Output of a DFT surrogate for known or invented materials (not simulated directly).

## CaSnO3 in Pnma, F on O's site, in the growth that favours it most
ML-r2SCAN with HSE06 band edges results
remark: further charges may be stable
defect formation energy at mid-gap: -0.4 eV

## InCsTe2 in I-42d, Mo_In, under the most favorable growth conditions for the defect
ML-r2SCAN+rVV10 with HSE06 band edges results
remark: further charges may be stable
defect formation energy at mid-gap: 1.7 eV

## lanthanum borate in P21/m, Hf_La, under the most favorable growth conditions for the defect
ML-r2SCAN with HSE06 band edges results
remark: further charges may be stable
defect formation energy at mid-gap: 0.7 eV

## AgGaMo2O8 in P-3m1, Sr on Ag's site
an ML model of the study of a defect (r2SCAN, against HSE06's band edges) results
remark: further charges may be stable
mid-gap defect formation energy in the most favourable chemical-potential limit: 0.9 eV

## phosphorus in P-1, C_P, under the most favorable growth conditions for the defect
ML-r2SCAN+rVV10 with HSE06 band edges results
remark: further charges may be stable
defect formation energy at mid-gap: 1.7 eV

## Sc4Se3S3 in Pmc21, Se_S, under the most favorable growth conditions for the defect
ML-r2SCAN+rVV10 with HSE06 band edges results
remark: further charges may be stable
defect formation energy at mid-gap: 0.0 eV

## Cu3TlPa3SbS11 in Cmcm, Mg_Cu, under the most favorable growth conditions for the defect
ML-r2SCAN+rVV10 with HSE06 band edges results
remark: further charges may be stable
defect formation energy at mid-gap: 0.6 eV

## Np2MgRb2Se6 in C2/m, V_Se, under the most favorable growth conditions for the defect
ML-r2SCAN+rVV10 with HSE06 band edges results
remark: further charges may be stable
defect formation energy at mid-gap: 1.2 eV

## BeCaO2 in R-3c, H_i
an ML model of the study of a defect (r2SCAN, against HSE06's band edges) results
remark: further charges may be stable
mid-gap defect formation energy in the most favourable chemical-potential limit: 1.5 eV

## HfMgTeO6 in P-31c, H_i
an ML model of the study of a defect (r2SCAN, against HSE06's band edges, with one trapped carrier's self-interaction removed) results
remark: further charges may be stable
mid-gap defect formation energy in the most favourable chemical-potential limit: 0.2 eV

## MoW2S6 in P3m1, V_W, under the most favorable growth conditions for the defect
ML-r2SCAN+rVV10 with HSE06 band edges results
remark: further charges may be stable
defect formation energy at mid-gap: 3.8 eV

## CsK2LuP2O8 in P-3m1, Ba_Cs, under the most favorable growth conditions for the defect
ML-r2SCAN with HSE06 band edges results
remark: further charges may be stable
defect formation energy at mid-gap: 0.3 eV